Zn2P2S6 (R-3) by ML-r2SCAN+rVV10 and r2SCAN => α_h 1.8
RbCaScS3 (P21/m) by ML-r2SCAN+rVV10 and r2SCAN => α_h 2.7
Sr2C (Fm-3m) by ML-r²SCAN => α_h 1.8
Rb8GeO6 (P63cm) by ML-r²SCAN => α_h 13